Values estimated by a neural network for real and hypothetical materials (not simulated directly)

## HfSi2W2O12 (C2), Hf vacancy
ML-r²SCAN with HSE06 band edges results
remark: further charges may be stable
transition level below conduction band (+1/0): 3.31 eV

## Zn2Sn2As3P (C2), Sb at the Sn position
ML-DD-RSH-CAM results
remark: further charges may be stable
transition level below conduction band (+1/0): 0.01 eV